Machine-learning estimates (not calculations).

| Crystal | Method | Interfacial energy [J/m²] |
|---|---|---|
| β-Ga2O3(001)–ScSb interface | ML-r2SCAN meta-GGA | -2.6 |
| diamond(111)–PtCoO2 interface | ML-r2SCAN meta-GGA | 2.1 |
| BAs(110)–HfGa2 interface | ML-r2SCAN meta-GGA | 1.1 |
| NiGe on InP(110) | ML-r2SCAN meta-GGA | 1.0 |
| InGaP2(001)–ScB12 interface | ML-r2SCAN meta-GGA | 1.3 |
| Si(001)–RuB2 interface | ML-r2SCAN meta-GGA | 1.2 |
| TaSi2 on Ga2AsP(001) | ML-r2SCAN meta-GGA | 1.6 |
| AlSb(001)–Ca2In interface | ML-r2SCAN meta-GGA | -0.9 |